Machine-learning estimates, not calculations

Within ML-estimated r²SCAN+rVV10, a film of bismuth oxyselenide (112) [I4/mmm] on indium phosphate (010) [Cmcm] is found to have a work of separation of 1.27 J/m².
Within ML-estimated r²SCAN+rVV10, a film of silver orthosilicate (101) [P4₂/n] on antimony telluride (0001) [R-3m] is found to have a work of separation of 0.79 J/m².
Fm-3m TaN(100) on I4/mmm MoSi2(110) was studied in ML-estimated r²SCAN+rVV10, where its work of separation equals 2.99 J/m².
a film of SrSn (001) [Cmcm] on iridium triarsenide (110) [Im-3] was studied in ML-estimated r²SCAN+rVV10 (remark: this method failed a lab check: work of separation), where its work of separation equals 1.47 J/m².